# Estimates from a network trained on simulations

formula & space group & case & theory & remark & result \\
\hline
YF3 (010) (β-YF3 structure)–Sr (111) interface & - & - & ML-r2SCAN+rVV10 with HSE06 band edges & - & n-type Schottky barrier 2.1 eV \\
Ca2 Ga15 Mg2 & Fd-3m, #227 & - & ML-DFT-r2SCAN & - & formation energy -0.2 eV atom⁻¹ \\
tetragonal PrOCl (001)/cubic BN (100), fit 2 & - & - & ML-r2SCAN+rVV10 & this method failed a lab check & work of interfacial separation 0.5 J/m^2 \\
NaK2InSe4 & R-3m & (0001) surface & ML-r2SCAN+rVV10 & - & E_vac − E_VBM 3.5 eV \\
Au1 C2 Li1 & P-6m2, #187 & boron dopant on a carbon site (B_C) & ML-r2SCAN with HSE06 band edges & further charges may be stable & acceptor ionization energy (-/0) 0.9 eV \\
Ca3 Co1 Mn1 O6 & R-3c, #167 & - & ML-DFT-HSE06 & - & high-frequency dielectric constant ε∞ 4.3 \\
amorphous Ge24Ga10Te66 & - & - & ML-DFT-HSE06 & a learned potential made the glass & estimated band gap Eg excluding band-tail states 1.3 eV \\
As2 Au2 Na1 Y1 & Pnnm, #58 & - & ML-r2SCAN+rVV10 & - & estimated bandgap energy 0.0 eV \\
Nb2Fe3 & Immm & (001) surface & an ML model of the study of adsorption in HSE06 (starting from r2SCAN's structures) & - & hybrid-DFT (HSE06) adsorption energy for *H -0.9 eV \\
Cd4 Po1 Te3 & P-43m, #215 & migration of the cadmium vacancy, ion charge: 2, path: the easiest & ML-r2SCAN+rVV10 on a learned potential's paths & - & migration energy 0.9 eV \\
amorphous Ge58As13Te25Se4 & - & - & ML-r2SCAN with HSE06's shift & a learned potential made the glass; this method failed a lab check & estimated Eg (Tauc) 0.4 eV \\
AuCu3/CdS (000-1) interface & - & - & ML-r2SCAN with HSE06 band edges & this method failed a lab check & n-type Schottky barrier 0.4 eV \\
Ge7 Pd16 Zr6 & Fm-3m, #225 & - & ML-DFT (LDA) & - & bulk elastic modulus 197 GPa \\
La8 O1 Pd3 Sb3 Se6 & Pmmm, #47 & - & ML-r2SCAN+rVV10 & - & bulk elastic modulus 75 GPa \\
potassium antimony hexafluoride & I4/mmm, #139 & - & ML-DFT-r2SCAN & - & effective hole mass 10 m_0 \\
ZrIr2/CdS (0001) interface & - & - & ML-DFT-r2SCAN & - & interface energy E_int 0.2 J/m^2 \\